Machine-learning estimates, not calculations

Diffusing Mn interstitials carrying total charge +2 in SiGe (F-43m) (ordered zinc-blende) was studied in ML-estimated r2SCAN, where its migration enthalpy equals 0.68 eV.

Within ML-predicted HSE06, Sn on Al's site next to interstitial Co in wurtzite AlN is found to have a fixed-charge binding energy for Sn_Al(-1) + Co_i(-1) → Sn_Al–Co_i(-2) of 0.83 eV.

Within surrogate HSE06, Ca on In's site next to Ga on O's site in bixbyite In2O3 is found to have an association energy for Ca_In(-1) + Ga_O(+1) → Ca_In–Ga_O(0) of 0.89 eV.

A nearest-neighbor pair of a N_i interstitial and a vacant Cu site in cuprite (Cu2O) was studied in surrogate HSE06 (remark: shallow levels aren't counted), where its distance of the +2/+1 level below the conduction band equals 1.65 eV.

The Hf-on-Zr substitution with an interstitial Na atom as its nearest neighbour in monoclinic ZrO2 was studied in estimated HSE06, where its E_B (neutral) equals 0.03 eV.

Within ML-predicted HSE06, the Be_i defect immediately neighbouring Ti on the Sc sublattice in cubic Sc2O3 (remark: shallow levels aren't counted) is found to have a +2/+1 level relative to the VBM of 3.82 eV.

The Mn-on-Si substitution adjacent to one Cr atom in an interstitial position in Si2N2O (Cmc21) was studied in ML-HSE06, where its binding energy of the neutral pair equals 3.21 eV.

Si occupying one Sn site directly beside Sb on the Sn sublattice in tetragonal rutile SnO2 was studied in ML-estimated HSE06 (remark: shallow levels aren't counted), where its transition level above valence band (+2/+1) equals 0.16 eV.

The 1NN complex of one Al atom in place of a host Sn atom with a single C atom replacing O in alpha-SnO was studied in ML-predicted HSE06, where its binding energy (positive if they attract) (Fermi level at the conduction band's bottom) equals 0.25 eV.

Within ML-predicted HSE06, Be on the Al sublattice as a nearest neighbour of the Co interstitial in α-Al2O3 (remark: shallow levels aren't counted) is found to have a transition level above valence band (+2/+1) of 1.46 eV.

Within ML-HSE06, Fe atom at an interstitial site, q = +2 in LaAlO3 (rhombohedral) is found to have a rate-limiting migration barrier of 1.95 eV.

The Ba_Hf-V_Hf pair carrying total charge -6 in HfO2 (P21/c) (monoclinic) was studied in estimated HSE06, where its long-range migration barrier equals 3.19 eV.

Within ML-predicted HSE06, a pair made of Ta incorporated on the Ga sublattice and an interstitial vanadium atom in wurtzite gallium(III) nitride is found to have a binding energy (positive if they attract) (Ta_Ga(0) + vanadium_i(0) → Ta_Ga–vanadium_i(0)) of 1.23 eV.

Within surrogate HSE06, substitutional C on the N sublattice paired with Sn substituting for B in BN (F-43m) (remark: shallow levels aren't counted) is found to have a thermodynamic charge transition level (+1/0) from the valence band of 0.58 eV.

The Mo_Ga substitutional defect adjacent to Ag occupying one Ga site in β-Ga2O3 (C2/m) was studied in estimated HSE06, where its binding energy in the neutral charge state equals 3.48 eV.

Within ML-HSE06, one Zr atom in place of a host Si atom paired with the C-on-Si substitution at nearest-neighbour distance in β-Si3N4 (P63/m) is found to have a binding energy (attraction positive) for C_Si(-2) + Zr_Si(0) → C_Si–Zr_Si(-2) of 1.83 eV.